Surrogate-model predictions

monoclinic ZrO2, diffusing B interstitials with charge -1 | ML-r2SCAN | diffusion barrier: 1.78 eV
wurtzite GaN, substitutional S on the N site next to a single Co interstitial | surrogate HSE06 (remark: shallow levels aren't counted) | charge transition level (+2/0) below the conduction band minimum: 0.02 eV
hexagonal La2O3, N_O-Sb_La complex | surrogate HSE06 | association energy for N_O(-1) + Sb_La(0) → N_O–Sb_La(-1): 0.68 eV
ZrSiO4 (I41/amd), Lu(i) in the +3 charge state, zircon-type | ML-predicted r2SCAN | kinetic barrier to long-range diffusion: 1.27 eV
zinc-blende SiGe (F-43m), Se-on-Si substitution as a nearest neighbour of one Re atom in place of a host Si atom, an ordered alloy | ML-predicted HSE06 (remark: shallow levels aren't counted) | +2/+1 ionization level above the VBM: 0.25 eV
polar orthorhombic HfO2, Mn_i interstitial beside Ti replacing a Hf atom | ML-HSE06 (remark: shallow levels aren't counted) | transition level for -3/-4 relative to the VBM: 5.93 eV
monoclinic Ga2O3, Sb_Ga-Co_i complex | ML-HSE06 (remark: shallow levels aren't counted) | +4/+3 level, VBM-referenced: 1.87 eV
Al2O3, P in interstitial configuration with charge +3, θ-phase | ML-HSE06 | kinetic barrier to long-range diffusion: 1.66 eV
h-BN, La on B's site next to a vacancy of N | ML-estimated HSE06 | defect-pair binding energy for La_B(0) + v_N(+1) → La_B–v_N(+1): 3.95 eV
4H-SiC, nearest-neighbor pair of interstitial Mn and N in place of one Si atom | estimated HSE06 | binding energy (positive if they attract) (N_Si(-1) + Mn_i(0) → N_Si–Mn_i(-1)): 2.28 eV
zincblende InP (F-43m), vanadium interstitial migration, 1+ charge state | estimated HSE06 | migration barrier: 1.01 eV
zinc-blende ZnTe, Sc on Zn moving with a neighbouring V_Zn, q = -1 | surrogate r2SCAN | migration energy: 1.37 eV